Surrogate-model predictions

| Compound | Functional | Remark | Result |
|---|---|---|---|
| I41/amd YSi2(101) on Pnma Ir2Si(001) | surrogate r²SCAN+rVV10 | - | work of separation (WoS) 3.44 J/m2 |
| hexagonal NbSi₂(0001)/hexagonal K₃P(0001) | surrogate r²SCAN+rVV10 | this method failed a lab check: work of separation | work of separation (WoS) 0.6 J/m2 |
| tetragonal V₈N(110)/ZrSi2-type HfGe₂(001) | surrogate r²SCAN+rVV10 | - | work of separation (WoS) 3.79 J/m2 |
| cubic Rb₂Se(111)/orthorhombic LaGaO₃(110) | surrogate r²SCAN+rVV10 | - | work of separation (WoS) 0.78 J/m2 |
| α-B₆O(01-12)/cubic LaN(100) | surrogate r²SCAN+rVV10 | - | work of separation (WoS) 2.42 J/m2 |
| Fm-3m Co2MnAl(100) on Fddd TiSi2(001) | surrogate r²SCAN+rVV10 | - | work of separation (WoS) 4.17 J/m2 |
| orthorhombic antiperovskite Sr₃SiO(100)/monoclinic Ba₃As₁₄(010) | surrogate r²SCAN+rVV10 | - | work of separation (WoS) 0.78 J/m2 |
| tetragonal TiAlN₂(001) [rock salt (100)]/cubic ScAl₃(110) | surrogate r²SCAN+rVV10 | - | work of separation (WoS) 2.17 J/m2 |
| orthorhombic LaAsTe(101)/wurtz-stannite AgCd₂GaS₄(010) | surrogate r²SCAN+rVV10 | - | work of separation (WoS) 0.87 J/m2 |
| corundum-type Al₂O₃(01−12) covered by Cu₃Au(111) | surrogate r²SCAN+rVV10 | this method failed a lab check: a work of adhesion's change between two substrates | interfacial cleavage energy 1.23 J/m2 |
| Pm-3m NiAl(110) on Pnma Ir2Si(010) | surrogate r²SCAN+rVV10 | - | work of separation (WoS) 3.85 J/m2 |
| cubic KBr(100)/orthorhombic Rb₂PtS₂(001) | surrogate r²SCAN+rVV10 | - | work of separation (WoS) 0.31 J/m2 |
| I41/amd WB(001) on Pnma YCuS2(100) | surrogate r²SCAN+rVV10 | this method failed a lab check: work of separation | work of separation (WoS) 1.23 J/m2 |
| tetragonal Zr₂Si(001)/α-MoGe₂(001) | surrogate r²SCAN+rVV10 | - | work of separation (WoS) 3.98 J/m2 |
| cubic Laves phase PrPt₂(110)/perovskite YCrO₃(100) | surrogate r²SCAN+rVV10 | this method failed a lab check: work of separation | work of separation (WoS) 2.52 J/m2 |
| hexagonal Ta₄AlC₃(0001)/CsCl-type NdZn(110) | surrogate r²SCAN+rVV10 | - | work of separation (WoS) 3.21 J/m2 |
| hexagonal TaB₂(10-12)/orthorhombic ZnGeN₂(100) | surrogate r²SCAN+rVV10 | this method failed a lab check: work of separation | work of separation (WoS) 2.51 J/m2 |
| Mo₂C(101) covered by Ce(001) | surrogate r²SCAN+rVV10 | this method has passed no lab check, and failed one on pairs that react | interfacial cleavage energy 3.97 J/m2 |
| rhombohedral BiFeO₃(11-20)/tetragonal Ca₄Sb₂O(001) | surrogate r²SCAN+rVV10 | - | work of separation (WoS) 1.23 J/m2 |
| half-Heusler LiZnN(100)/tetragonal BaHI(001) | surrogate r²SCAN+rVV10 | - | work of separation (WoS) 0.26 J/m2 |
| Fm-3m NaF(100) on Fd-3m MgSc2S4(100) | surrogate r²SCAN+rVV10 | - | work of separation (WoS) 0.29 J/m2 |
| Pmn21 Cu2CdGeS4(010) on C2/c LaNbO4(110) | surrogate r²SCAN+rVV10 | - | work of separation (WoS) 0.61 J/m2 |
| orthorhombic IrGe(011)/cubic LuRh₂(100) | surrogate r²SCAN+rVV10 | - | work of separation (WoS) 3.2 J/m2 |
| Im-3m Fe(100) on Cmc21 Ag5SbS4(110) | surrogate r²SCAN+rVV10 | this method failed a lab check: work of separation | work of separation (WoS) 2.38 J/m2 |